Ca₂GdFeO₅ (Cmc2₁, orthorhombic); ML-r2SCAN+U; estimated energy gap: 2.87 eV
Y2TaRu2 (Immm), (101) surface; ML-r2SCAN meta-GGA; work function φ: 3.05 eV
Ca₇YRh₁₆ (P6₃/mmc, hexagonal); ML-r2SCAN meta-GGA; ΔEf: -0.44 eV per atom
Cu(111) on ThO2(111) (fluorite structure); ML-r2SCAN+rVV10 with HSE06 band edges; Schottky barrier height for electrons: 2.56 eV
SrRuSn3 (I4mm), (112) surface; ML-RPBE; Ead of S using RPBE: -1.34 eV
bcc chromium, dilute limit of Ta doping; ML-r2SCAN meta-GGA; impurity solution energy relative to its pure element: 0.64 eV
NiIn₂Se₄ (Pna2₁, orthorhombic), (110) surface plane, from the bulk band edges; ML-HSE06 hybrid DFT; ionization potential: 6.12 eV
PbTiO₃/LaAlₓLu₁₋ₓO₃ (x = 0.75) heterojunction on a (001) LaAl₀.₇₅Lu₀.₂₅O₃ substrate; an ML model of a dielectric-dependent hybrid + SOC (remark: this method failed a lab check); conduction band lineup (LaAl₀.₇₅Lu₀.₂₅O₃ measured from PbTiO₃): 2.73 eV